# ML estimates for possibly hypothetical materials (not simulated directly)

We ran ML-r2SCAN with hybrid band edges on PrO1.29N0.14 deposited on Si (remark: a learned potential made the glass; this method failed a lab check; 4f levels left out) and found that its ΔEc (Pr1O1.29N0.14 relative to Si) is 1.26 eV.
We ran ML-r2SCAN+rVV10 with HSE06 band edges on the Cr(110)–single-layer phosphorene interface (remark: this method failed a lab check) and found that its electron Schottky barrier is 0.63 eV.